Estimated by a model fitted to DFT

{"formula": "c-BN", "case": "complex of substitutional C on the N site and substitutional Ga on the B site", "xc": "ML-predicted hybrid DFT (HSE06)", "binding energy of the complex (isolated defects minus complex) for C_N^{×} + Ga_B^{×} → (C_N–Ga_B)^{×} [eV]": 0.07}
{"formula": "Si2N2O", "sg": "Cmc21", "case": "C on O's site next to Cu on Si's site", "xc": "surrogate hybrid DFT (HSE06)", "binding energy of the complex (isolated defects minus complex) for E_F = E_v + E_g/2 [eV]": 1.03}
{"formula": "zinc-blende ZnSe", "case": "diffusion of the F_Se-V_Se complex, +1 charge state", "xc": "ML-estimated hybrid DFT (HSE06)", "migration barrier [eV]": 2.33}
{"formula": "quartz (SiO2)", "sg": "P3_221", "case": "complex of substitutional Ge on the Si site and substitutional Li on the Si site", "xc": "ML-estimated hybrid DFT (HSE06)", "binding energy of the complex (isolated defects minus complex) for Ge_Si^{×} + Li_Si^{×} → (Ge_Si–Li_Si)^{×} [eV]": 0.57}
{"formula": "beta-Si3N4", "sg": "P6_3/m", "case": "complex of substitutional C on the N site and substitutional C on the Si site", "xc": "surrogate hybrid DFT (HSE06)", "binding energy of the complex (isolated defects minus complex) for neutral pair from neutral constituents [eV]": 1.45}
{"formula": "zinc-blende SiC", "case": "complex of substitutional B on the Si site and substitutional Se on the Si site", "xc": "ML-hybrid DFT (HSE06)", "binding energy of the complex (isolated defects minus complex) for neutral pair from neutral constituents [eV]": 2.49}
{"formula": "zincite (ZnO)", "case": "complex of substitutional La on the Zn site and substitutional Sb on the Zn site", "xc": "surrogate hybrid DFT (HSE06)", "binding energy of the complex (isolated defects minus complex) for La_Zn^{•} + Sb_Zn^{•} → (La_Zn–Sb_Zn)^{••} [eV]": -0.31}
{"formula": "zinc-blende GaAs", "sg": "F-43m", "case": "complex of substitutional F on the As site and substitutional In on the Ga site", "xc": "ML-hybrid DFT (HSE06)", "binding energy of the complex (isolated defects minus complex) for E_F = E_v + E_g/2 [eV]": 0.46}